Please note that all values here are machine-learned estimates of the indicated method's results, not actual calculations or measurements. Some random noise has been added.

The ML-estimated HSE06 value of the association energy (energy released on pairing, with all species neutral) for SrTiO3 containing the vanadium interstitial and a single Ca atom replacing Ti as nearest neighbours is 4.48 eV.
ML-estimated r2SCAN+rVV10 predicts the work of separation for an overlayer of Au(001) on rutile-type SiO2(110) with H impurities at 9.5e14 cm⁻² at the buried interface (remark: this method failed a lab check: a work of adhesion's change between two substrates) to be about 0.66 J/m2.
For the vacancy-centred Se4V cluster in germanium with one Co atom in an interstitial position attached, ML-estimated HSE06 gives the trap binding energy (last interstitial only, all species neutral, positive if trapped) as about 1.47 eV.
The entry for an interface holding 9.5 atoms/nm² of O between Ru(0001) and B-ended aluminium diboride-type ScB2(11-21) (remark: this method has passed no lab check, and failed one on pairs that react) records the ML-estimated r2SCAN+rVV10 relaxed work of separation (cost per unit area of detaching the film, with the impurity on the more favourable face) as 1.6 J/m².
According to ML-estimated HSE06, the total binding energy (fully separated minus clustered, neutral charge states throughout) for a complex of one vacancy and one Zn and two B on adjoining lattice sites in silicon equals 2.9 eV.
System: a single S atom replacing Si immediately neighbouring the Y-on-Ge substitution in SiGe (F-43m); functional: ML-estimated HSE06; pair binding energy (energy of the isolated neutral defects minus that of the neutral pair): about 3.0 eV.
Here the defect binding energy (pair and separate parts all uncharged, positive means bound) for one Fe atom in place of a host Ge atom with an extra Fe atom between lattice sites as its nearest neighbour in Ge (Fd-3m) is given by ML-estimated HSE06 as about 1.9 eV.
In this work, the pair binding strength (energy by which the neutral pair lies below its separate neutral constituents) for the nearest-neighbour pair of a single Zr interstitial and an interstitial Li atom in germanium at the ML-estimated HSE06 level is 0.7 eV.
Using ML-estimated HSE06, we find that the capture energy (drop in energy on adding one neutral interstitial to the neutral cluster) for a vacant site bordered by four N in substitutional positions in Ge (Fd-3m) after capturing an extra F atom between lattice sites is 1.6 eV.
For the pair dissociation energy (energy needed to split the neutral pair into isolated neutral defects) for the first-neighbour pair formed by a single Zr atom replacing Si and Au substituting for Si in SiGe, ordered as zinc blende (the real alloy is random), the ML-estimated HSE06 value is 1.0 eV.
In this work, the solute segregation energy (energy with the dopant at its preferred interface site less that with it in the semiconductor) for an interstitial Mo atom at the boundary between SiGe3(001) and a film of amorphous SiO2 (remark: an idealized interface; a learned potential made the glass) at the ML-estimated r2SCAN level is -1.00 eV.
Note that the ML-estimated HSE06 binding energy (energy released when two neutral defects form a neutral pair) for a single Co interstitial directly beside Ag occupying one Be site in wurtzite BeO is 6.9 eV.
Turning to SiO2 (P3221) containing the Bi-on-Si substitution and one N atom in place of a host O atom as nearest neighbours, the ML-estimated HSE06 neutral complex binding energy amounts to 5.6 eV.
Next is the Ag(001)/NbSi2(11-21) (C40 structure) junction incorporating an amount of F equivalent to 0.47 ML (remark: this method has passed no lab check, and failed one on pairs that react), where ML-estimated r2SCAN+rVV10 puts the relaxed separation work (lower of the values for leaving the impurity on the film or on the substrate) at about 0.8 J/m².
Checked the ML-estimated r2SCAN interfacial work of separation for Ir(111) on rutile-type TiO2(101) with 5.0 N atoms per square nanometre between them (remark: not checked against measurements) and got about 0.2 J/m2.
In ML-estimated r2SCAN, the interfacial work of separation associated with a film of NiAl(110) on ζ-Fe2N-type V2C(111) with 4.5 H atoms per square nanometre at the interface (remark: not checked against measurements) is 1.9 J/m².
Within the ML-estimated HSE06 approximation, the pair dissociation energy (energy needed to split the neutral pair into isolated neutral defects) for Mg occupying one Si site directly beside interstitial F in Si (Fd-3m) takes the value 2.09 eV.
If ML-estimated HSE06 is used for one Mn atom in place of a host Si atom directly beside one W atom in an interstitial position in orthorhombic Si2N2O, the resulting binding energy (drop in energy from two distant neutral defects to one neutral pair) is 6.2 eV.
